Read every value below as a machine-learned estimate of what the stated method would give, not as a calculation or measurement. Some random noise has been added.

The value we adopt for the surrogate HSE06 binding energy (positive if they attract) (between neutral defects) of the Fe_Si–Nb_Si center in zinc-blende Si0.5Ge0.5 (an ordered alloy) is 1.7 eV.
With surrogate r2SCAN, the segregation energy (final minus initial energy as the dopant leaves the semiconductor interior for the best interface site) for the sodium interstitial at the WB/Si (110) interface (remark: an idealized interface) is -2.3 eV.
In this work, the E$_{b}$ for neutral pair from neutral constituents (isolated defects minus complex) for Cr$_{\mathrm{Ge}}$–Se$_{\mathrm{Ge}}$ in Ge at the surrogate HSE06 level is 2.0 eV.
Surrogate r2SCAN+rVV10 | the Ag (001)/rutile-structured GeO2 (100) junction incorporating carbon impurities at 2.6e14 cm⁻² (remark: this method failed a lab check: a work of adhesion's change between two substrates) | separation energy per unit area (after relaxation, impurity kept on the side that minimizes the energy) | about 0.20 J/m^2
For a system consisting of tellurium at a site normally held by Si placed at the Er-on-Si (110) interface (remark: an idealized interface), the surrogate r2SCAN best-site segregation energy (interface minus semiconductor interior) is -2.5 eV.
Surrogate HSE06 puts the pair binding energy (neutral pair from neutral constituents, energy cost of separating the pair) for substitutional Zn neighboring a Fe interstitial (Zn_{Si}–Fe_{i}) in silicon (Si) at 1.69 eV.
Entry for the Cu_i–Pt_Si pair in zinc-blende Si0.5Ge0.5 (F-43m, No. 216, chemically ordered alloy): surrogate HSE06 pairing energy for neutral pair from neutral constituents (positive = bound) = 1.70 eV.
Surrogate HSE06 puts the pairing energy for neutral pair from neutral constituents (energy released on pairing) for the silicon-boron pair (Si$_{\mathrm{Se}}$–B$_{\mathrm{i}}$) in 2H-WSe$_{2}$ at 1.87 eV.
Next is a defect pair in 1L-MoS2 with an added aluminum atom on top of the layer next to iron on the Mo sublattice, where surrogate HSE06 puts the binding energy (energy released when two neutral defects form a neutral pair) at 2.3 eV.
Going by surrogate HSE06, the binding energy Eb (positive = bound) for neutral defects for the barium-niobium pair (Ba_{Ge}–Nb_{Ge}) in diamond-cubic Ge should be 2.74 eV.
The surrogate HSE06 data give the E$_{bind}$ for neutral pair from neutral constituents (> 0 is attractive) for Ni on Si's site next to interstitial Hf in zinc-blende SiGe (F-43m, an ordered alloy) as about 2.4 eV.
If surrogate HSE06 is used for a complex of an Ag interstitial defect and a C interstitial defect (Ag_{i}–C_{i}) in zincblende ZnSe, the resulting association energy (positive means attraction) for neutral pair from neutral constituents is 1.8 eV.
We consider the Sn3MgV complex in Si, for which the surrogate HSE06 vacancy-dopant cluster binding energy (amount by which the neutral cluster lies below all its isolated neutral parts) is 4.2 eV.
Checked the surrogate HSE06 pairing energy (neutral defects, positive = bound) for a complex of interstitial Ta and interstitial Ru (Ta_i–Ru_i) in monoclinic HfO2 (P21/c) and got about 0.5 eV.
Our surrogate r2SCAN estimate of the segregation energy per atom (most stable interface position minus a position inside the semiconductor) for one antimony atom in place of a host Si atom at an interface site in the Ir/Si (110) stack (remark: an idealized interface) is about -0.8 eV.
